formula & symmetry & system & theory & remark & result \\
\hline
triclinic MoSeCl & P$\bar{1}$ & at 300 K & ML-r2SCAN+rVV10 & - & isotopically pure lattice thermal conductivity 11.4 W/(m K) \\
TaNbRhIr & I-4m2 & - & ML-DFT (r2SCAN) & - & bulk modulus 269 GPa \\
glassy Al$_{0.22}$Y$_{0.2}$Si$_{0.58}$ & - & - & ML-DFT (r2SCAN) & a learned potential made the glass & formation energy -0.21 eV/atom \\
cubic BiNa$_2$Rb & Fm$\bar{3}$m & neutral Na monovacancy ($\mathrm{V_{Na}}$), Na-rich & ML-r2SCAN+rVV10 & - & defect formation energy 0.87 eV \\
tetragonal Ni$_2$YSrP$_2$ & I$\bar{4}$m2 & - & ML-DFT (r2SCAN) & - & bulk modulus 100 GPa \\
NiSi$_2$(111)–monolayer GeS interface & - & - & ML-r2SCAN+rVV10 with HSE06 band edges & this method failed a lab check & electron barrier 1.12 eV \\
Hf$_{2}$Zr$_{4}$CdPd & P2 & - & ML-DFT (r2SCAN) & - & energy of formation -0.19 eV/atom \\
tetragonal VLaO$_4$ & I4$_1$/amd & vanadium-on-La antisite & ML-hybrid DFT (HSE06) & further charges may be stable & transition level above valence band (0/-1) 3.39 eV \\